Estimates for ideal, clean interfaces

With estimated r2SCAN+rVV10, we obtain for TiIr$_3$(111) [Pm$\bar{3}$m]/Lu(0001) [P6$_3$/mmc] a work of separation of 4.57 J/m².
With estimated r2SCAN+rVV10, we obtain for YNi$_2$(100) [Fd$\bar{3}$m]/MgI$_2$(0001) [P$\bar{3}$m1] (remark: this method failed a lab check: work of separation) a work of separation of 0.33 J/m².
Calculations on Co(0001) in contact with rock salt-type ZrC(110) with estimated r2SCAN+rVV10 (remark: this method has passed no lab check, and failed one on pairs that react) yield a work of separation of 4.27 J/m².
Calculations on SrPd$_5$(10$\bar{1}$0) [P6/mmm]/ZrTe$_5$(010) [Cmcm] with estimated r2SCAN+rVV10 yield a work of separation of 1.46 J/m².
With estimated r2SCAN+rVV10, we obtain for P4/mcc NbTe4(111) on Pm-3m FeRh(100) a work of separation of 2.42 J/m².
Calculations on TiIr$_3$(111) [Pm$\bar{3}$m]/Lu$_2$Si$_2$O$_7$(110) [C2/m] with estimated r2SCAN+rVV10 (remark: this method failed a lab check: work of separation) yield a work of separation of 1.38 J/m².
Calculations on Ni$_3$N(0001) [P6$_3$22]/Ta$_5$B$_6$(010) [Cmmm] with estimated r2SCAN+rVV10 yield a work of separation of 6.25 J/m².
With estimated r2SCAN+rVV10, we obtain for Ta$_2$Si(101) [I4/mcm]/Y$_2$C(0001) [R$\bar{3}$m] a work of separation of 2.81 J/m².
Calculations on NiCl$_2$(0001) [R$\bar{3}$m]/Xe(100) [Fm$\bar{3}$m] with estimated r2SCAN+rVV10 yield a work of separation of 0.16 J/m².
Calculations on Sc$_3$InN(110) [Pm$\bar{3}$m]/Mo(110) [Im$\bar{3}$m] with estimated r2SCAN+rVV10 yield a work of separation of 2.7 J/m².
Calculations on Im-3m Fe(110) on Pm-3m ZrRh3(110) with estimated r2SCAN+rVV10 yield a work of separation of 4.66 J/m².
With estimated r2SCAN+rVV10, we obtain for P63/m Nb3Te4(10-10) on F-43m HfPdSn(110) (remark: this method failed a lab check: work of separation) a work of separation of 1.6 J/m².